formula; space group; method; estimated energy gap [eV]
CdGe₂S₆Zn₂; #8; ML-DFT (r2SCAN); 1.99
CrV26C27; Fm-3m; ML-DFT (r2SCAN); 0.00